barylite (BaBe₂O₇Si₂) [Pnma, #62] | ML-r²SCAN shifted to the HSE06 gap | direct absorption onset at α = 10 μm⁻¹: 8.75 eV
Fe₃HfO₉Si₂ [C2, #5] | ML-r²SCAN+U shifted to the HSE06 gap | direct absorption onset at α = 10 μm⁻¹: 5.21 eV
GaInSSe₃Zn [P1, #1] | ML-r²SCAN+rVV10 shifted to the HSE06 gap | direct absorption onset at α = 10 μm⁻¹: 3.36 eV
F₇InNa₂Sn₂ [Imm2, #44] | ML-r²SCAN+rVV10 shifted to the HSE06 gap | direct absorption onset at α = 10 μm⁻¹: 3.91 eV
Li5FeF8 [P1] | ML-r²SCAN+U shifted to the HSE06 gap | direct absorption onset at α = 10 μm⁻¹: 6.62 eV
F₇RbXe [P2₁3, #198] | ML-r²SCAN shifted to the HSE06 gap | direct absorption onset at α = 10 μm⁻¹: 4.97 eV
Cs3Ce2TlMoS9 [C2/m] | ML-r²SCAN+rVV10 shifted to the HSE06 gap | direct absorption onset at α = 10 μm⁻¹: 1.63 eV
La2KRhO6 [R-3] | ML-r²SCAN shifted to the HSE06 gap | direct absorption onset at α = 10 μm⁻¹: 1.61 eV
CuDy₂Ga₂O₇ [Pnnm, #58] | ML-r²SCAN shifted to the HSE06 gap | direct absorption onset at α = 10 μm⁻¹: 4.06 eV
K7BaY2Ac15O30 [P-1] | ML-r²SCAN shifted to the HSE06 gap | direct absorption onset at α = 10 μm⁻¹: 5.63 eV
CdO₆Sr₂Te [P2₁/c, #14] | ML-r²SCAN+rVV10 shifted to the HSE06 gap | direct absorption onset at α = 10 μm⁻¹: 4.78 eV
NaGdGe2O6 [P-1] | ML-r²SCAN shifted to the HSE06 gap | direct absorption onset at α = 10 μm⁻¹: 6.37 eV